Every entry in this file is a machine-learned estimate of what the listed functional would return, not a calculated or measured result. Some random noise has been added.

For Te occupying one S site paired with Mg at a site normally held by W at nearest-neighbour distance in monolayer WS2, we find the ML-predicted HSE06 pair binding strength (energy by which the neutral pair lies below its separate neutral constituents) to be 0.5 eV.
The short answer is that the ML-predicted HSE06 binding energy (drop in energy from two distant neutral defects to one neutral pair) for Na at a site normally held by La and the V_O defect in adjacent positions in the hexagonal La2O3 lattice is 5.7 eV.
ML-predicted r2SCAN relaxed work of separation for Mg(0001) on YF3(010) (β-YF3 structure) with 3/4 ML of Al between them (remark: not checked against measurements): 0.3 J/m2.
Here the segregation energy (energy change on moving the dopant from inside the semiconductor to its most stable interface site) for an interstitial Au atom at the Ni/Si(001) interface (remark: an idealized interface) is given by ML-predicted r2SCAN as -3.17 eV.
